compound; method; remark; Schottky barrier Φn [eV]
NbAs2(20-1)/InSbS3(001) contact; ML-r2SCAN+rVV10 with HSE06 band edges; this method failed a lab check; 0.47
Pnma PtSi(101) on P63/mmc K3P(10-10); ML-r2SCAN+rVV10 with HSE06 band edges; this method failed a lab check; 0.34
A15 W(100)/ZnSe(110) contact; ML-r2SCAN+rVV10 with HSE06 band edges; this method failed a lab check; 0.62
Nb4AlC3(0001)/K2PtCl6(110) contact; ML-r2SCAN+rVV10 with HSE06 band edges; this method failed a lab check; 0.45
AuZn(100)/RbF(100) contact; ML-r2SCAN+rVV10 with HSE06 band edges; this method failed a lab check; 1.83
Zr5Al3C(10-10)/InSb(100) contact; ML-r2SCAN+rVV10 with HSE06 band edges; this method failed a lab check; -0.10
IrO2(110)/CaO(100) contact; ML-r2SCAN+rVV10 with HSE06 band edges; this method failed a lab check; 3.98
TiAl(110)/BeS(110) contact; ML-r2SCAN+rVV10 with HSE06 band edges; this method failed a lab check; 1.35
P21/m MoTe2(001) on Fm-3m PbS(100), fit 2; ML-r2SCAN+rVV10 with HSE06 band edges; this method failed a lab check; 0.52
CuTe(001)/cubic CdSe(100) contact; ML-r2SCAN+rVV10 with HSE06 band edges; this method failed a lab check; 0.72
Im-3m K(111) on I-42d CuPN2(110); ML-r2SCAN+rVV10 with HSE06 band edges; this method failed a lab check; 1.96
SrPd5(10-10)/SiC(110) [F-43m] contact; ML-r2SCAN+rVV10 with HSE06 band edges; this method failed a lab check; 0.79